A fitted model's guesses for possibly hypothetical materials (not simulated directly)

Calculations on Sr₂₄Al₃₂Ga₃Mo₄ in C2/m with ML-r2SCAN meta-GGA yield a formation energy of -0.3 eV/atom.
Calculations on non-crystalline silicon boron oxynitride (Si₀.₆B₀.₄O₀.₄₉₁N₀.₈₇₃) with ML-r2SCAN meta-GGA (remark: a learned potential made the glass) yield a static dielectric constant of 5.9.